Estimated by a model fitted to DFT

{"formula": "Rh(100)/Y2C3(100) interface", "xc": "ML-estimated r2SCAN+rVV10", "work of separation W_sep [J m-2]": 3.62}
{"formula": "LaMg(110)/Cu(110) interface", "xc": "ML-estimated r2SCAN+rVV10", "work of separation W_sep [J m-2]": 2.7}
{"formula": "PtSn2(110)/InGaP2(112) [zincblende (110)] interface", "xc": "ML-estimated r2SCAN+rVV10", "remark": "this method failed a lab check: work of separation", "work of separation W_sep [J m-2]": 0.92}
{"formula": "Fm-3m SrTe(100) on Aea2 Si2CN4(100)", "xc": "ML-estimated r2SCAN+rVV10", "work of separation W_sep [J m-2]": 0.72}
{"formula": "NbGe2(0001)/Ba3SnO(111) interface", "xc": "ML-estimated r2SCAN+rVV10", "work of separation W_sep [J m-2]": 1.74}
{"formula": "LaTe(100)/V2AlC(0001) interface", "xc": "ML-estimated r2SCAN+rVV10", "work of separation W_sep [J m-2]": 2.14}
{"formula": "YGe3(010)/SrSe(100) interface", "xc": "ML-estimated r2SCAN+rVV10", "remark": "this method failed a lab check: work of separation", "work of separation W_sep [J m-2]": 0.68}
{"formula": "Ta2B(101)/CsPbF3(110) interface", "xc": "ML-estimated r2SCAN+rVV10", "remark": "this method failed a lab check: work of separation", "work of separation W_sep [J m-2]": 2.01}